Estimates, from a fitted model

# ML-estimated bulk modulus K [gigapascals]; ML-estimated formation enthalpy [eV/atom]; ML-estimated characteristic Debye temperature [K]; ML-estimated volume per atom [Å³]; ML-estimated highest optical phonon frequency [cm^-1]
intermetallic V0.75Mo0.25 is 190 -0.08 357 14.14 290
cesium iridium oxide (Cs2IrO3) (space group #12) is 38 -1.34 177 21.4 690
Zr2C3 is 210 -0.68 691 12.10 900
calcium vanadium tungsten oxide (Ca2VWO6) is 170 -2.85 508 11.44 780
Al2In5Ag3Te4Se8 is 38 -0.57 177 28.6 360
KAlPO4F is 75 -3.07 570 12.09 1100
Ag2S0.96Te0.04 is 61 -0.12 149 19.19 290
calcium titanium nickel oxide (CaTi2NiO6) is 170 -2.95 606 10.71 780
In1.6Nd0.4HgSe4 is 40 -0.74 170 27.7 230
intermetallic Al0.81Pt3.19 is 260 -0.59 267 14.66 260
BaBrCl is 32 -2.83 197 31.3 170
intermetallic MnHf3 is 120 -0.11 243 19.49 230
strontium calcium iron oxide (SrCa0.44Fe0.56O3) is 110 -2.46 445 13.09 720
iron fluoride (FeF4) is 18 -2.03 291 12.87 680
intermetallic Al0.48Sn0.32Co6.32W0.88 (space group #221) is 210 -0.06 412 11.82 310
manganese iron oxide (Mn0.35Fe2.65O4) is 180 -1.73 526 10.49 660